Cu2CdGeSe4 (I-42m), Sb incorporated on the Se sublattice; ML-DD-RSH-CAM (remark: further charges may be stable); (0/−) defect level above the top of the valence band: 0.92 eV
SbI3 (R-3), Al incorporated on the Sb sublattice; ML-HSE06 (remark: further charges may be stable); (0/−) defect level above the top of the valence band: 2.45 eV
HgZn2S3 (Imm2), Cu on Hg's site; ML-HSE06 (remark: further charges may be stable); (0/−) defect level above the top of the valence band: 0.68 eV
GeP2 (Pbam), Rh incorporated on the P sublattice; ML-HSE06 (remark: further charges may be stable); (0/−) defect level above the top of the valence band: 1.08 eV
Ba2Ca4Al3Ga3Se15 (P-1), N incorporated on the Se sublattice; ML-DD-RSH-CAM (remark: further charges may be stable); (0/−) defect level above the top of the valence band: 0.97 eV
Sr3Bi2Te2S4 (R-3m), Mg incorporated on the Bi sublattice; ML-r2SCAN+rVV10 with HSE06 band edges (remark: further charges may be stable); (0/−) defect level above the top of the valence band: 0.09 eV
Ag2Ti4O9 (C2/m), Al incorporated on the Ti sublattice; ML-HSE06 (remark: further charges may be stable); (0/−) defect level above the top of the valence band: 0.54 eV
Al2NP (P-4m2), Zn incorporated on the Al sublattice; ML-r2SCAN with HSE06 band edges (remark: further charges may be stable); (0/−) defect level above the top of the valence band: 0.51 eV
ordered Ga0.5Al0.5Te (P-6m2), Te monovacancy; ML-r2SCAN+rVV10 with HSE06 band edges (remark: further charges may be stable); (0/−) defect level above the top of the valence band: 0.59 eV
orthorhombic AgAlO2, Ti incorporated on the Al sublattice; ML-r2SCAN with HSE06 band edges (remark: further charges may be stable); (0/−) defect level above the top of the valence band: 2.77 eV
BiF5 (I4/m), C incorporated on the Bi sublattice; ML-DD-RSH-CAM (remark: further charges may be stable); (0/−) defect level above the top of the valence band: 4.89 eV
YAsO4 (I41/amd), Mg incorporated on the Y sublattice; ML-r2SCAN with HSE06 band edges (remark: further charges may be stable); (0/−) defect level above the top of the valence band: 1.46 eV